Estimates, from a fitted model

For each compound: ML-estimated band gap [eV]; ML-estimated thermal conductivity [W/(m K)]
Sr2CaAg2(TeO)2 is 1.91, 1.25
RbCaTaGeTe6 is 0.76, 0.50
Te3SnCd is 0.80, 0.64
In0.85Ga0.15As is 0.50, 7.9
Sr2MoRuO6 is 0.31, 5.1
Gd2Sb2SO5 is 2.23, 2.01
Er(GaS2)3 is 2.82, 1.29
Sm3Al2InSb3P3 is 0.78, 1.92
Cd3Ag2S8Sn2 is 1.90, 0.96
Hg3(OI)2 is 2.21, 0.63
La3Ta0.99Sc0.01O7 is 4.29, 1.28
LiTa3Al6Te2O21 is 4.60, 1.99
Li0.02Na0.98H4ClO2 is 6.65, 1.79
Li3GaAs2 is 1.48, 4.82
Tl4GeSb2Te (I-42m) is 0.11, 0.64
EuWSeO7 is 3.06, 2.42
LiTlSe2 is 1.41, 1.42
Ba2Ga2Se5 is 2.42, 0.75
SnAlNO4 is 3.43, 3.85
KLu0.5Rh0.5S2 is 1.84, 2.01
Bi3AlTeO9 is 3.01, 1.44
Cs2LiVCl5.8O0.2 is 2.54, 0.67
CrFe0.81Zn0.19O3 is 1.64, 7.2
CeSeF is 2.07, 2.47